| compound | method | remark | result |
|---|---|---|---|
| Rh(111) on Ti-ended Ti2AlN(0001) (211 MAX structure) | ML-r²SCAN+rVV10 | this method failed a lab check | ideal work of separation 6.4 J/m2 |
| interface between NiSb₂ and β-Ga₂O₃(001) | ML-r²SCAN with HSE06 band edges | this method failed a lab check | Schottky barrier to the conduction band 1.0 eV |